Learned estimates of DFT results for materials that may not exist (not first-principles results)

According to ML-r²SCAN, a (110)-oriented surface of tetragonal Al2As7NaSn2Y2 (I-42d) has a specific surface energy of 0.6 J m-2.
According to ML-LDA, tetragonal BiGaSn2 (I-42d) has a compression modulus of 44 GPa.
According to an ML model of a dielectric-dependent hybrid + spin-orbit coupling, β-Al1.5Ga0.5O3/β-Al0.5In0.5GaO3 on β-Al1.25Ga0.75O3(010) (remark: this method failed a lab check) has a CBO (second layer − the first layer) of -1.8 eV.
According to ML-r2SCAN+rVV10, a-Zn33.1K10.7In7.1O49.1 (remark: a learned potential made the glass) has a Young's modulus of elasticity of 67 GPa.
At the ML-r²SCAN level, amorphous SiO2/HfO2 with a mixed-oxide dipole layer (50% Nd, 50% Sr) (remark: a learned potential made the glass; this method failed a lab check; the HfO2 is largely crystalline) shows a Vth change of -0.93 V.
According to ML-r2SCAN with HSE06 band edges, FeB4 on a diamond(110) substrate (remark: this method failed a lab check) has an n-type Schottky barrier height of 4.5 eV.
At the ML-HSE06 level, a (100)-oriented surface of monoclinic Ba2Si3O8 (dibarium trisilicate) (C2/m) (from the bulk band edges) shows an ionization energy of 3.7 eV.
According to ML-r2SCAN+rVV10, CdCr4As2H4Cl2 (2L) (remark: this method failed a lab check) has a W_sep of 0.33 J m-2.
According to ML-r2SCAN with hybrid band edges, the Ga2AsSb–a-TiO2 interface (remark: a learned potential made the glass; this method failed a lab check) has a CBO (barrier for electrons) of 1.0 eV.
At the ML-r2SCAN with HSE06 band edges level, Tl on Ge's site in LiZnTlGeP4 (I-4) (remark: further charges may be stable) shows an acceptor level (0/−) above Ev of 0.1 eV.
At the ML-r2SCAN+U level, the (010) surface of Na8Fe2O7 (P21/c) shows a specific surface energy of 0.7 J m-2.
According to ML-r2SCAN+rVV10 with HSE06 band edges, I4/mcm Ta2Ni(211) on R-3c AlF3(01-12) (remark: this method failed a lab check) has an n-type Schottky barrier height of 3.1 eV.
At the ML-r²SCAN level, AlGeS3 (P-31m) shows an optical dielectric constant of 6.1.
According to ML-r²SCAN, Zn3TeS2 (Cc) has an ion-clamped dielectric constant (r²SCAN) of 6.3.
At the ML-HSE06 level, PdSi23O48 (P21) shows an optical dielectric constant of 2.4.
At the ML model of the study of a defect (r2SCAN, against HSE06's band edges) level, a hydrogen interstitial (H_i) in monoclinic GaLiO13Sn2Ta2Zr (P2_1) (remark: further charges may be stable) shows a defect formation energy E_f (EF at midgap, most favorable chemical potentials) of -0.2 eV.